Within ML-r2SCAN+SOC, Ba₂O₇Ta₂ (#139) is found to have a conduction-electron spin splitting of 0.0 meV. Within ML-r2SCAN+SOC, Mg₃O₄Sn (#121) is found to have a conduction-electron spin splitting of 0.1 meV. Within ML-r2SCAN+SOC, Rb4Bi2O5 (Cm) is found to have a conduction-electron spin splitting of 83.7 meV. Ag5(PO4)Se (Pm) was studied in ML-r2SCAN+SOC, where its conduction-electron spin splitting equals 0.0 meV. Within ML-r2SCAN+SOC, IrV4O12 (I41/acd) is found to have a conduction-electron spin splitting of 0.0 meV. C₂₀CdLi₁₈N₈O₁₀ (#2) was studied in ML-r2SCAN+SOC, where its conduction-electron spin splitting equals 0.0 meV. Within ML-r2SCAN+SOC, ordered Cs₁.₅Rb₁.₅InSn₈ (#2) is found to have a conduction-electron spin splitting of 0.0 meV. H₆N₉Se₂ (#2) was studied in ML-r2SCAN+SOC, where its conduction-electron spin splitting equals 0.0 meV. AuF₂Rb₃ (#139) was studied in ML-r2SCAN+SOC, where its conduction-electron spin splitting equals 0.0 meV. ordered Cs₁.₈Na₁.₂LaY₂Se₂.₄S₃.₆ (#12) was studied in ML-r2SCAN+SOC, where its conduction-electron spin splitting equals 0.0 meV. Within ML-r2SCAN+SOC, Sc2Ge2O7 (P21/m) is found to have a conduction-electron spin splitting of 0.0 meV. zinc metaphosphate (#21) was studied in ML-r2SCAN+SOC, where its conduction-electron spin splitting equals 0.0 meV. Cu₂Lu₂O₂SSe (#99) was studied in ML-r2SCAN+SOC, where its conduction-electron spin splitting equals 0.0 meV. Within ML-r2SCAN+SOC, AlBaN₇O₂Sn₅ (#115) is found to have a conduction-electron spin splitting of 0.0 meV. Within ML-r2SCAN+SOC, ordered RbMo₀.₇₅W₀.₂₅IO₃ (#156) is found to have a conduction-electron spin splitting of 1.2 meV. Within ML-r2SCAN+SOC, AlPSZn (#160) is found to have a conduction-electron spin splitting of 0.0 meV.